Task: estimate the ML-r²SCAN+U+rVV10 result for MgNiCl$_4$ (Imma).
Answer: mean electron mass 6.5 electron masses